Output of a DFT surrogate (not simulated directly):

We ran an ML model of a dielectric-dependent hybrid + spin-orbit coupling on the La0.5Y0.5ScO3/Sr0.5Pb0.5TiO3 heterojunction (substrate: K0.5Ag0.5TaO3(001)) (remark: this method failed a lab check) and found that its ΔE_v (La0.5Y0.5ScO3 relative to Sr0.5Pb0.5TiO3) is -0.99 eV. When the YScO3/Sr0.5Pb0.5TiO3 heterojunction (substrate: BaTiO3(001)) is calculated with an ML model of a dielectric-dependent hybrid + spin-orbit coupling (remark: this method failed a lab check), the ΔE_v (YScO3 relative to Sr0.5Pb0.5TiO3) is -0.97 eV.